Approximate values from a learned model for materials that may not exist (not simulated directly).

ML-r²SCAN with HSE06's shift run on amorphous Zr78Ba22 oxide (remark: a learned potential made the glass; this method failed a lab check) finished: estimated optical band gap Eg from the Tauc plot = 5.22 eV
ML-DD-RSH-CAM run on TaMg2N3 (space group C2/m), substitutional gallium impurity at the magnesium site (remark: further charges may be stable) finished: ε(0/−) − Ev = 2.53 eV
ML-r²SCAN+U+rVV10 run on NiSO4·5H2O (space group P-1) (remark: without LO-TO splitting) finished: top zone-centre optical mode = 3655 1/cm
ML-r²SCAN run on Zr2Al4CoSi8Pd5 (space group Pm-3m), (221) facet finished: adsorption energy E_ads of F at the r2SCAN level = -1.84 eV
ML-HSE06 with spin–orbit coupling run on GaAs1−xSbx (x = 0.4375)/AlAs1−xSbx (x = 0.5) heterojunction on a (110) InP substrate (remark: this method failed a lab check) finished: conduction band offset of AlAs0.5Sb0.5 with respect to GaAs0.5625Sb0.4375 = 0.42 eV
ML-r²SCAN with HSE06 band edges run on AuGa2 on AlN(0001) (remark: this method failed a lab check) finished: n-type Schottky barrier height = 2.39 eV
ML-HSE06 with spin–orbit coupling run on In0.1875Ga0.8125As0.1875Sb0.8125/In0.6875Al0.3125As0.75Sb0.25 heterojunction on a (110) InAs0.9375P0.0625 substrate (remark: this method failed a lab check) finished: conduction band offset of In0.6875Al0.3125As0.75Sb0.25 with respect to In0.1875Ga0.8125As0.1875Sb0.8125 = -0.22 eV
ML-HSE06 with spin–orbit coupling run on In0.125Ga0.875N/AlN on Al0.1875Ga0.8125N(10−10) (remark: this method failed a lab check) finished: valence band offset of In0.125Ga0.875N with respect to AlN = 0.90 eV
ML-r²SCAN run on K4AlMg2O (space group R-3m), (01-18) facet finished: work function φ = 2.24 eV
ML-r²SCAN+rVV10 run on C8H5MnO3 (space group P21/c), (100) facet finished: ionization energy = 4.92 eV
ML-HSE run on NbTl2O3F (space group I4mm) finished: estimated energy band gap = 2.63 eV
ML-r²SCAN run on glassy Co6Ni3Ta (remark: a learned potential made the glass) finished: ΔEf = 0.06 eV/atom
ML-r²SCAN+rVV10 run on In-Zn-Si-O glass (cation ratio In:Zn:Si = 45:35:20) (remark: a learned potential made the glass) finished: Young's modulus = 95 GPa
ML-r²SCAN+rVV10 with HSE06 band edges run on chalcopyrite copper aluminum ditelluride, substitutional europium impurity at the copper site (remark: further charges may be stable) finished: ε(+/0) − Ev = 1.79 eV
ML-r²SCAN+rVV10 with HSE06 band edges run on CaTiO3(001)/Cu2CdGeS4(110) finished: valence band offset of CaTiO3 with respect to Cu2CdGeS4 = -2.26 eV
ML-r²SCAN+rVV10 with HSE06 band edges run on TaN(100)/ML arsenene contact (remark: this method failed a lab check) finished: n-type Schottky barrier height = 0.57 eV
ML-r²SCAN run on NiYbSb (space group Pc) (remark: without LO-TO splitting) finished: top zone-centre optical mode = 195 1/cm
ML-r²SCAN run on Mn4OsGe (space group F-43m) finished: elastic shear modulus = 78 GPa
ML-r²SCAN run on Sc5C2Cl9 (space group P-1), (100) facet finished: ionization energy = 5.71 eV
ML-r²SCAN run on Sr5Si2N6 (space group C2/c) finished: high-frequency dielectric constant ε∞ = 4.96
ML-r²SCAN+rVV10 run on amorphous Si67Ba21Zr12 oxynitride with 36% N (remark: a learned potential made the glass) finished: ΔEf = -2.43 eV/atom
ML-DD-r²SCANH run on C17H17BrN2 (space group P4/nmm) finished: estimated energy band gap = 5.22 eV
ML-r²SCAN+rVV10 run on Sn-W-Zn-Ge-O glass (cation ratio Sn:W:Zn:Ge = 37:30:23:10) (remark: a learned potential made the glass) finished: ΔEf = -1.90 eV/atom
ML-r²SCAN run on BaZr on amorphous ZrO2 (remark: a learned potential made the glass; this method failed a lab check) finished: eWF = 3.56 eV